Estimates, from a fitted model

Parameter used for Bi4Fe3NdO12 — ML-estimated C33: 380 GPa